{"formula": "P2Se6Te", "sg": "#146", "xc": "ML-r2SCAN", "bandgap (r2SCAN, SOC not included) [eV]": 1.3}
{"formula": "BaLaNbO5", "sg": "#33", "xc": "ML-r2SCAN", "bandgap (r2SCAN, SOC not included) [eV]": 3.6}
{"formula": "Sc2SiAt2", "sg": "R-3m", "xc": "ML-r2SCAN", "bandgap (r2SCAN, SOC not included) [eV]": 0.2}
{"formula": "silver gallate", "sg": "#13", "xc": "ML-r2SCAN", "bandgap (r2SCAN, SOC not included) [eV]": 0.9}